ML-r²SCAN+rVV10 gives rhombohedral TeO3(01-12) with a rhombohedral SrSn2As2(0001) overlayer (remark: this method failed a lab check) a separation work of 2.28 J m⁻².
ML-HSE06 hybrid DFT predicts that aluminum-site silicon in Cu3GaAl2Se6 (space group C2) (remark: further charges may be stable) has a (0/1-) charge transition level above the VBM of 1.78 eV.
ML-r2SCAN meta-GGA predicts that MgTaPO6 (space group P1) has a predicted energy gap of 3.73 eV.
ML-r²SCAN+rVV10 gives Cs2ZnGeTe4 (space group I-42m) a G of 11.0 GPa.